At the ML-r²SCAN level, the (001) surface plane of thulium(III) phosphate (space group No. 141) (remark: 4f levels left out) shows an estimated energy gap at the surface of 5.45 eV.

At the ML-r2SCAN+rVV10 level, the (101) surface plane of alpha-dilanthanum trisulfide shows an estimated energy gap at the surface of 1.04 eV.